ML estimates for known or invented materials (not simulated directly).

1. CdS0.9375Te0.0625/In0.6875Al0.3125As on In0.625Al0.375As(001): ML-HSE06+SOC (remark: this method failed a lab check) conduction band discontinuity ΔEc (positive if higher in In0.6875Al0.3125As) 0.19 eV
2. CdSe/In0.8125Al0.1875As0.3125P0.6875 on In0.75Al0.25P0.9375Sb0.0625(110): ML-HSE06+SOC (remark: this method failed a lab check) conduction band discontinuity ΔEc (positive if higher in In0.8125Al0.1875As0.3125P0.6875) 0.47 eV
3. In0.1875Al0.3125Ga0.5As/Zn0.0625Mg0.9375S0.6875Te0.3125, (110) orientation, at the in-plane lattice constant of InP: ML-HSE06+SOC (remark: this method failed a lab check) conduction band discontinuity ΔEc (positive if higher in Zn0.0625Mg0.9375S0.6875Te0.3125) 0.68 eV
4. Al0.75Ga0.25As0.25Sb0.75/InAlAs (31.25% In), (001) orientation, at the in-plane lattice constant of InP: ML-HSE06+SOC (remark: this method failed a lab check) conduction band discontinuity ΔEc (positive if higher in In0.3125Al0.6875As) -0.21 eV
5. Ge/AlAsSb (18.75% Sb), (001) orientation, at the in-plane lattice constant of GaAs: ML-HSE06+SOC (remark: this method failed a lab check) conduction band discontinuity ΔEc (positive if higher in AlAs0.8125Sb0.1875) -0.09 eV
6. SiGe (18.75% Ge)/SiGe (25% Ge), (001) orientation, at the in-plane lattice constant of Si0.75Ge0.25: ML-HSE06+SOC (remark: this method failed a lab check) conduction band discontinuity ΔEc (positive if higher in Si0.75Ge0.25) 0.05 eV
7. GaAs/AlAsP (75% P), (110) orientation, at the in-plane lattice constant of Ge: ML-HSE06+SOC (remark: this method failed a lab check) conduction band discontinuity ΔEc (positive if higher in AlAs0.25P0.75) -0.14 eV
8. In0.75Al0.25As0.9375P0.0625/InAlSb (12.5% In), (001) orientation, at the in-plane lattice constant of GaAs: ML-HSE06+SOC (remark: this method failed a lab check) conduction band discontinuity ΔEc (positive if higher in In0.125Al0.875Sb) 0.21 eV
9. In0.0625Ga0.9375As0.625Sb0.375/AlP0.4375Sb0.5625 on InP(001): ML-HSE06+SOC (remark: this method failed a lab check) conduction band discontinuity ΔEc (positive if higher in AlP0.4375Sb0.5625) 0.32 eV
10. Si/AlAs0.6875P0.3125 on Ge(110): ML-HSE06+SOC (remark: this method failed a lab check) conduction band discontinuity ΔEc (positive if higher in AlAs0.6875P0.3125) 0.35 eV
11. In0.75Al0.1875Ga0.0625As/AlSb, (110) orientation, at the in-plane lattice constant of InP: ML-HSE06+SOC (remark: this method failed a lab check) conduction band discontinuity ΔEc (positive if higher in AlSb) 0.61 eV
12. MgS/ZnMgSe (18.75% Zn), (110) orientation, at the in-plane lattice constant of MgS0.5Se0.5: ML-HSE06+SOC (remark: this method failed a lab check) conduction band discontinuity ΔEc (positive if higher in Zn0.1875Mg0.8125Se) -0.16 eV
13. Hg0.3125Zn0.6875S/Cd0.8125Mg0.1875S0.875Se0.125 on InP(001): ML-HSE06+SOC (remark: this method failed a lab check) conduction band discontinuity ΔEc (positive if higher in Cd0.8125Mg0.1875S0.875Se0.125) 0.18 eV
14. AlGaP (56.25% Al)/Al0.625Ga0.375As0.5P0.5, (110) orientation, at the in-plane lattice constant of Si: ML-HSE06+SOC (remark: this method failed a lab check) conduction band discontinuity ΔEc (positive if higher in Al0.625Ga0.375As0.5P0.5) -0.02 eV
15. In0.5625Al0.0625Ga0.375As/InAlAs (75% In), (110) orientation, at the in-plane lattice constant of InP0.9375Sb0.0625: ML-HSE06+SOC (remark: this method failed a lab check) conduction band discontinuity ΔEc (positive if higher in In0.75Al0.25As) 0.22 eV
16. InAlSb (37.5% In)/CdSeTe (25% Te), (110) orientation, at the in-plane lattice constant of In0.125Al0.875Sb: ML-HSE06+SOC (remark: this method failed a lab check) conduction band discontinuity ΔEc (positive if higher in CdSe0.75Te0.25) -1.11 eV
17. MgS0.5Te0.5/Hg0.4375Mg0.5625Se on Cd0.375Mg0.625Se(001): ML-HSE06+SOC (remark: this method failed a lab check) conduction band discontinuity ΔEc (positive if higher in Hg0.4375Mg0.5625Se) -1.47 eV
18. AlAsSb (6.25% Sb)/In0.125Ga0.875As0.875P0.125, (110) orientation, at the in-plane lattice constant of GaAs: ML-HSE06+SOC (remark: this method failed a lab check) conduction band discontinuity ΔEc (positive if higher in In0.125Ga0.875As0.875P0.125) -0.10 eV
19. In0.25Ga0.75As0.375P0.625/MgS, (001) orientation, at the in-plane lattice constant of GaAs: ML-HSE06+SOC (remark: this method failed a lab check) conduction band discontinuity ΔEc (positive if higher in MgS) 0.48 eV
20. InAsP (25% P)/Al0.4375Ga0.5625As0.0625Sb0.9375, (001) orientation, at the in-plane lattice constant of InAs: ML-HSE06+SOC (remark: this method failed a lab check) conduction band discontinuity ΔEc (positive if higher in Al0.4375Ga0.5625As0.0625Sb0.9375) 1.14 eV
21. GaAsP (6.25% P)/AlAsP (12.5% P), (001) orientation, at the in-plane lattice constant of GaP: ML-HSE06+SOC (remark: this method failed a lab check) conduction band discontinuity ΔEc (positive if higher in AlAs0.875P0.125) -0.49 eV
22. GaAs0.75Sb0.25/In0.625Ga0.375As0.625P0.375 on Hg0.5625Zn0.4375Se(001): ML-HSE06+SOC (remark: this method failed a lab check) conduction band discontinuity ΔEc (positive if higher in In0.625Ga0.375As0.625P0.375) -0.15 eV
23. Al0.5625Ga0.4375As0.6875P0.3125/In0.125Ga0.875As on In0.125Ga0.875As(001): ML-HSE06+SOC (remark: this method failed a lab check) conduction band discontinuity ΔEc (positive if higher in In0.125Ga0.875As) -0.35 eV
24. In0.875Al0.125As0.125P0.875/ZnTe, (110) orientation, at the in-plane lattice constant of InP: ML-HSE06+SOC (remark: this method failed a lab check) conduction band discontinuity ΔEc (positive if higher in ZnTe) 0.98 eV